{"formula": "strontium zinc fluoride (SrZn2F6)", "sg": "P-31m", "case": "(11-20) surface plane", "xc": "ML-r²SCAN", "mean tensile surface stress (τ11 + τ22)/2 [N/m]": 0.58}
{"formula": "strontium bismuth arsenide (Sr6Bi3As)", "sg": "P21/c", "xc": "ML-r2SCAN+rVV10 shifted to the HSE06 gap", "refractive index n (λ = 589 nm)": 3.72}
{"formula": "Pd-Au-Al compound Pd8AuAl2", "sg": "C2/m", "xc": "ML-r²SCAN", "reflectivity (650 nm) [%]": 63.1}
{"formula": "tantalum gallium boride (Ta2GaB2)", "sg": "P4/mbm", "xc": "ML-r²SCAN", "electrical resistivity times electron MFP [×10⁻¹⁶ Ω m²]": 12.5}